# Output of a DFT surrogate for materials that may not exist

| Crystal | Space group | Case | Functional | Remark | Result |
|---|---|---|---|---|---|
| B4Mg3O15Sn3Y | Pm | - | ML-r²SCAN+U | - | predicted E_g 1.6 eV |
| PuRu2(331) surface | Fd-3m | - | ML-r2SCAN meta-GGA | - | workfunction 3.5 eV |
| BaCaMgSb2 | Cmc2_1 | Ba_Ca, under the most favorable growth conditions for the defect | ML-r²SCAN with HSE06 band edges | further charges may be stable | formation energy with the Fermi level at midgap 0.5 eV |
| InN2Ta(110) surface | I-42d | - | ML-r²SCAN+U | - | ionization potential (IP) 4.7 eV |
| YScO3/Ca0.5Pb0.5Hf0.5Ge0.5O3 on K0.5Na0.5Ta0.5Nb0.5O3(001) | - | - | an ML model of a dielectric-dependent hybrid+SOC | this method failed a lab check | conduction band step from YScO3 to Ca0.5Pb0.5Hf0.5Ge0.5O3 -1.4 eV |
| Cd(SH)2 | P-1 | - | ML-r2SCAN meta-GGA | - | static ε_r 7 |
| InSbSe | Pnma | at 300 kelvin | ML-r2SCAN meta-GGA | - | lattice thermal conductivity without isotope scattering 4 W m-1 K-1 |
| AgGaMg2S4 | Pmn2_1 | - | ML-r²SCAN+rVV10 | - | shear modulus G 20 GPa |
| Ba4Sb2O(101) [I4/mmm] deposited on Ta3N5(001) [Cmcm] | - | - | ML-r²SCAN+rVV10 | this method failed a lab check | interfacial work of separation 1.6 J/m² |
| Hg impurity in Mo at T = 500 K | - | - | ML-r2SCAN meta-GGA | - | grain boundary segregation free energy -1.3 eV |
| CaP2Sn2 | P6_3/mmc | - | ML-r2SCAN meta-GGA | - | r2SCAN high-frequency relative permittivity 10 |
| Al2Sc5Te2 | Cmce | v_Sc[0], scandium chemical potential at its upper limit | ML-r2SCAN meta-GGA | - | E_f 1.5 eV |
| glassy MgWSiOx (Mg:W:Si = 37:31:32) | - | - | ML-r2SCAN meta-GGA | a learned potential made the glass | ΔE_form -2.7 eV atom⁻¹ |
| zinc silicon arsenide (ZnSiAs2) | I-42d | v_Si | ML-HSE06 hybrid DFT | further charges may be stable | ε(1+/0) − E_v 0.4 eV |
| Cu2GeHgS4 | Pmn2_1 | Ir_Cu | ML-DD-RSH-CAM | further charges may be stable | ε(1+/0) − E_v 1.4 eV |
| Ba8Pd2PtRh | Cmmm | - | ML-r2SCAN meta-GGA | - | bulk modulus B 19 GPa |
| Ni3Sn4(100) [C2/m] contact to Cu2CdSnS4(001) [I-42m] | - | - | ML-r²SCAN+rVV10 with HSE06 band edges | this method failed a lab check | n-type Schottky barrier height 0.2 eV |
| amorphous Sc0.6Si0.4O1.7 on monolayer MoS2 | - | - | ML-r²SCAN with hybrid band edges | a learned potential made the glass; this method failed a lab check | electron injection barrier 2.6 eV |
| CrO10P2V2 | P2_1/c | - | ML-r²SCAN+U and HSE06 | - | static ε_r 9 |
| ordered AgInSe0.5S1.5 | C2 | v_Se | ML-HSE06 hybrid DFT | further charges may be stable | ε(0/1−) − E_v 1.4 eV |
| glassy Ge–Si–Te (16 at.% Ge, 16 at.% Si and 68 at.% Te) | - | - | ML-r²SCAN+D3 | a learned potential made the glass | ΔE_form 0.0 eV atom⁻¹ |
| AlGaSb (Al fraction 0.3125)/In0.375Al0.625As0.875Sb0.125, strained to InP (110) | - | - | ML-HSE06+SOC | this method failed a lab check | conduction band step from Al0.3125Ga0.6875Sb to In0.375Al0.625As0.875Sb0.125 -0.1 eV |
| CuFe2Pt8 | C2/m | - | ML-r2SCAN meta-GGA | - | intraband plasma frequency 3.5 eV |
| MoSi2(110) [I4/mmm] deposited on AlInN2(010) [Pmc2_1] [wurtzite (10-10)], lattice match 2 | - | - | ML-r²SCAN+rVV10 | this method failed a lab check | interfacial work of separation 2.2 J/m² |